Neural-network predictions for materials that may not exist:

ML-r2SCAN meta-GGA predicts that amorphous SiO2/HfO2 with an oxide layer of 50% Ce and 50% Gd (remark: a learned potential made the glass; this method failed a lab check; the HfO2 is largely crystalline) has a V<sub>t</sub> shift of -0.475 V.
ML-r2SCAN+rVV10 predicts that Na3SBr [R3m] has a CBM effective mass of 0.33 m0.
ML-r2SCAN meta-GGA gives the (1 0 0) facet of NbAl<sub>49</sub>Ge<sub>7</sub>Mo<sub>7</sub> [Immm] a surface energy σ of 1.34 J m⁻².
ML-r2SCAN+rVV10 gives bilayer NbCrSe5 (remark: this method failed a lab check) a separation energy per unit area of 0.411 J m⁻².
ML-r2SCAN meta-GGA predicts that La3Al15Fe3Tc [P-1] has a ħω_p of 1.89 eV.
ML-HSE06 hybrid DFT predicts that V<sub>N</sub> in B<sub>17</sub>O<sub>21</sub>N<sub>3</sub> [P1] (remark: further charges may be stable) has a transition level ε(0/−) measured from the VBM of 5.17 eV.
ML-r2SCAN meta-GGA gives the (1 0 2) facet of NdCr<sub>2</sub>Si<sub>2</sub>C [P4/mmm] a surface energy σ of 1.65 J m⁻².
ML-r2SCAN meta-GGA gives VFe4 [P42/m] a ħω_p of 4.13 eV.
ML-r2SCAN+rVV10 gives the CuAu(101)/orthorhombic perovskite-type SrSnO<sub>3</sub>(001) interface (remark: this method failed a lab check) an interface separation energy of 1.27 J m⁻².
ML-r2SCAN+U predicts that the (1 0 0) facet of Si<sub>5</sub>O<sub>8</sub> [C2/m] has an IP of 6.47 eV.
ML-r2SCAN meta-GGA predicts that Ba<sub>2</sub>NH (barium nitride hydride) [R-3m] (300 K) has a lattice thermal conductivity without isotope scattering of 2.21 W m⁻¹ K⁻¹.
ML-r2SCAN+rVV10 with HSE06 band edges gives C2/m BiS2(10-1) on F-43m InAs(100) a valence-band offset (BiS<sub>2</sub> minus InAs) of -0.58 eV.
ML-r2SCAN meta-GGA gives Ga<sub>8</sub>CoB<sub>3</sub> [Cmcm] (remark: without LO-TO splitting) a highest-frequency Γ mode without LO–TO splitting of 749 cm^-1.
ML-DFT (PBEsol) predicts that the (1 3 1) facet of Pd<sub>5</sub>Au<sub>4</sub>Cr [Cmmm] has a vacuum work function of 5.19 eV.
ML-r2SCAN+rVV10 predicts that amorphous In<sub>0.48</sub>Mg<sub>0.46</sub>Ga<sub>0.06</sub>O<sub>x</sub> (remark: a learned potential made the glass) has a modulus of elasticity of 117 GPa.
ML-r2SCAN meta-GGA predicts that Ag2HgSnS4 [P-42m] has a κ<sub>L</sub> (avg., isotopically pure, 300 K, r2SCAN-BTE) of 0.47 W m⁻¹ K⁻¹.
ML-r2SCAN+rVV10 predicts that a film of R-3m Bi<sub>2</sub>Se<sub>3</sub>(0001) on Pna2<sub>1</sub> ZnGeN<sub>2</sub>(010) (remark: this method failed a lab check) has a work of separation per unit area of 0.41 J m⁻².
ML-r2SCAN+rVV10 predicts that Na2ZrI6 [R-3] has an estimated E<sub>g</sub> of 2.10 eV.
ML-r2SCAN+U+rVV10 gives Mn3ZrO8 [R-3m] a CBM effective mass of 1.57 m0.
ML-r2SCAN meta-GGA gives Ca2Pt4In3 [P-62m] a ħω_p of 4.12 eV.
ML-r2SCAN+rVV10 gives the (1 0 0) facet of C<sub>12</sub>V<sub>4</sub>N<sub>12</sub>BrF<sub>31</sub> [P1] a surface energy σ of 0.13 J m⁻².
ML-r2SCAN meta-GGA gives crystalline IrC on amorphous SiO2 (remark: a learned potential made the glass; this method failed a lab check) a WF_eff of 4.69 eV.
ML-r2SCAN+U predicts that monoclinic Ba₈YMn₅F₂₉ [No. 15] (at 300 K) has a lattice thermal conductivity without isotope scattering of 0.94 W m⁻¹ K⁻¹.
ML-r2SCAN meta-GGA predicts that MgTiAu<sub>2</sub> [Pmmm] has a ΔH<sub>f</sub> of -0.51 eV atom⁻¹.